{"compound": "tetragonal BeMgGe2As4", "space_group": "I-4", "method": "ML-r2SCAN meta-GGA", "mean lattice thermal conductivity with one isotope of each element at 300 K by the Boltzmann equation in r2SCAN [W/(m K)]": 23.9}
{"compound": "monoclinic LiBe2GaGe4S8Cl8", "space_group": "C2", "method": "ML-r2SCAN meta-GGA", "mean lattice thermal conductivity with one isotope of each element at 300 K by the Boltzmann equation in r2SCAN [W/(m K)]": 0.66}
{"compound": "AcCrN3", "space_group": "R3c", "method": "ML-r2SCAN+rVV10", "mean lattice thermal conductivity with one isotope of each element at 300 K by the Boltzmann equation in r2SCAN [W/(m K)]": 7.6}
{"compound": "orthorhombic LaCuSnSe2S", "space_group": "Cmcm", "system": "temperature: 300", "method": "ML-r2SCAN meta-GGA", "mean lattice thermal conductivity with one isotope of each element at 300 K by the Boltzmann equation in r2SCAN [W/(m K)]": 0.80}
{"compound": "CdZn3O4", "space_group": "Pmn21", "method": "ML-r2SCAN meta-GGA", "mean lattice thermal conductivity with one isotope of each element at 300 K by the Boltzmann equation in r2SCAN [W/(m K)]": 14.0}
{"compound": "hexagonal Na6WP4", "space_group": "P63mc", "system": "absolute temperature 300 K", "method": "ML-r2SCAN meta-GGA", "isotopically pure lattice thermal conductivity [W/(m K)]": 1.88}
{"compound": "tetragonal RbIn8As7Te2", "space_group": "P-4m2", "method": "ML-r2SCAN+rVV10", "mean lattice thermal conductivity with one isotope of each element at 300 K by the Boltzmann equation in r2SCAN [W/(m K)]": 2.69}
{"compound": "Sm2Mn2O7", "space_group": "Fd-3m", "system": "at 300 K", "method": "ML-r2SCAN+U", "isotopically pure lattice thermal conductivity [W/(m K)]": 5.3}
{"compound": "BSF", "space_group": "P3m1", "system": "at 300 K", "method": "ML-r2SCAN+rVV10", "isotopically pure lattice thermal conductivity [W/(m K)]": 23.0}
{"compound": "monoclinic MnBeCdSeS2", "space_group": "Cc", "system": "temperature: 300", "method": "ML-r2SCAN meta-GGA", "mean lattice thermal conductivity with one isotope of each element at 300 K by the Boltzmann equation in r2SCAN [W/(m K)]": 6.7}
{"compound": "trigonal ordered Zn0.875Cd0.125S2", "space_group": "P3121", "system": "absolute temperature 300 K", "method": "ML-r2SCAN meta-GGA", "isotopically pure lattice thermal conductivity [W/(m K)]": 1.53}
{"compound": "orthorhombic Ba5In6O14", "space_group": "Cmc21", "method": "ML-r2SCAN meta-GGA", "mean lattice thermal conductivity with one isotope of each element at 300 K by the Boltzmann equation in r2SCAN [W/(m K)]": 1.38}
{"compound": "orthorhombic gadolinium orthovanadate (GdVO4)", "space_group": "Pnna", "method": "ML-r2SCAN meta-GGA", "mean lattice thermal conductivity with one isotope of each element at 300 K by the Boltzmann equation in r2SCAN [W/(m K)]": 4.6}
{"compound": "orthorhombic TiSn2O4", "space_group": "Pbam", "system": "absolute temperature 300 K", "method": "ML-r2SCAN meta-GGA", "isotopically pure lattice thermal conductivity [W/(m K)]": 2.80}
{"compound": "monoclinic AgCrAs2O7", "space_group": "P21/c", "system": "absolute temperature 300 K", "method": "ML-r2SCAN+U", "isotopically pure lattice thermal conductivity [W/(m K)]": 1.54}
{"compound": "triclinic PtSi4P4", "space_group": "P1", "system": "absolute temperature 300 K", "method": "ML-r2SCAN meta-GGA", "isotopically pure lattice thermal conductivity [W/(m K)]": 19.0}
{"compound": "monoclinic Ru10Se3S15O2", "space_group": "P21", "system": "temperature: 300", "method": "ML-r2SCAN meta-GGA", "mean lattice thermal conductivity with one isotope of each element at 300 K by the Boltzmann equation in r2SCAN [W/(m K)]": 13.9}
{"compound": "Al4VO7", "space_group": "Cmcm", "system": "at 300 K", "method": "ML-r2SCAN+U", "isotopically pure lattice thermal conductivity [W/(m K)]": 16.1}
{"compound": "monoclinic ordered AgIn0.5Al0.5SeTe", "space_group": "C2", "method": "ML-r2SCAN meta-GGA", "mean lattice thermal conductivity with one isotope of each element at 300 K by the Boltzmann equation in r2SCAN [W/(m K)]": 0.70}
{"compound": "cubic Ba2SrWO6", "space_group": "Fm-3m", "system": "temperature: 300", "method": "ML-r2SCAN meta-GGA", "mean lattice thermal conductivity with one isotope of each element at 300 K by the Boltzmann equation in r2SCAN [W/(m K)]": 1.42}
{"compound": "monoclinic Sc3B2Se6", "space_group": "C2/c", "system": "absolute temperature 300 K", "method": "ML-r2SCAN meta-GGA", "isotopically pure lattice thermal conductivity [W/(m K)]": 3.6}
{"compound": "orthorhombic KSiTe2", "space_group": "Fmm2", "method": "ML-r2SCAN meta-GGA", "mean lattice thermal conductivity with one isotope of each element at 300 K by the Boltzmann equation in r2SCAN [W/(m K)]": 0.37}
{"compound": "Sr2Li2BeSn3Se8", "space_group": "I-4", "system": "temperature: 300", "method": "ML-r2SCAN meta-GGA", "mean lattice thermal conductivity with one isotope of each element at 300 K by the Boltzmann equation in r2SCAN [W/(m K)]": 0.50}
{"compound": "tetragonal KBaMn3As3", "space_group": "P4/nmm", "system": "temperature: 300", "method": "ML-r2SCAN+rVV10", "mean lattice thermal conductivity with one isotope of each element at 300 K by the Boltzmann equation in r2SCAN [W/(m K)]": 4.2}